A fitted model's guesses for real and hypothetical materials (not first-principles results)

BaSnO₃/PbZr₀.₇₅Sn₀.₂₅O₃ heterojunction (substrate: Ba₀.₅Sr₀.₅HfO₃(001)) / an ML model of a dielectric-dependent hybrid + SOC (remark: this method failed a lab check) / band offset CBM(second layer) − CBM(first layer): 1.49 eV
β-AlGaO₃/β-Ga₂O₃ heterojunction (substrate: β-Al₁.₅In₀.₅O₃(001)) / an ML model of a dielectric-dependent hybrid + SOC (remark: this method failed a lab check) / band offset CBM(second layer) − CBM(first layer): -0.92 eV
β-Al1.5Ga0.5O3/β-Al0.75In0.25GaO3 on β-In0.25Ga1.75O3(010) / an ML model of a dielectric-dependent hybrid + SOC (remark: this method failed a lab check) / band offset CBM(second layer) − CBM(first layer): -0.88 eV
Ba0.5Pb0.5Zr0.5Sn0.5O3/SrHfO3 on KTaO3(001) / an ML model of a dielectric-dependent hybrid + SOC (remark: this method failed a lab check) / band offset CBM(second layer) − CBM(first layer): 1.44 eV
La0.5Bi0.5GaO3/LaAl0.75In0.25O3 on LSAT(001) / an ML model of a dielectric-dependent hybrid + SOC (remark: this method failed a lab check) / band offset CBM(second layer) − CBM(first layer): 1.42 eV
Ba₀.₅Sr₀.₅Hf₀.₂₅Ge₀.₇₅O₃/LaSc₀.₇₅Lu₀.₂₅O₃ heterojunction (substrate: SrZrO₃(001)) / an ML model of a dielectric-dependent hybrid + SOC (remark: this method failed a lab check) / band offset CBM(second layer) − CBM(first layer): 2.84 eV
La₀.₅Y₀.₅ScO₃/NaSbO₃ heterojunction (substrate: SrTiO₃(001)) / an ML model of a dielectric-dependent hybrid + SOC (remark: this method failed a lab check) / band offset CBM(second layer) − CBM(first layer): -3.83 eV
β-(Al₀.₁₂₅Ga₀.₈₇₅)₂O₃/β-Al₁.₂₅In₀.₂₅Ga₀.₅O₃ heterojunction (substrate: β-Al₀.₅Ga₁.₅O₃(−201)) / an ML model of a dielectric-dependent hybrid + SOC (remark: this method failed a lab check) / band offset CBM(second layer) − CBM(first layer): 0.58 eV
PbTiO₃/Sr₀.₅Pb₀.₅HfO₃ heterojunction (substrate: Ba₀.₅Sr₀.₅TiO₃(001)) / an ML model of a dielectric-dependent hybrid + SOC (remark: this method failed a lab check) / band offset CBM(second layer) − CBM(first layer): 1.31 eV
SrHfS₃/PbSnO₃ heterojunction (substrate: LaScO₃(001)) / an ML model of a dielectric-dependent hybrid + SOC (remark: this method failed a lab check) / band offset CBM(second layer) − CBM(first layer): -0.57 eV
Sr₀.₅Pb₀.₅Hf₀.₅Sn₀.₅O₃/NaTa₀.₅Sb₀.₅O₃ heterojunction (substrate: NdGaO₃(001)) / an ML model of a dielectric-dependent hybrid + SOC (remark: this method failed a lab check) / band offset CBM(second layer) − CBM(first layer): -0.05 eV
LaAl₀.₅Y₀.₅O₃/PbHfO₃ heterojunction (substrate: La₀.₅Y₀.₅ScO₃(001)) / an ML model of a dielectric-dependent hybrid + SOC (remark: this method failed a lab check) / band offset CBM(second layer) − CBM(first layer): -2.67 eV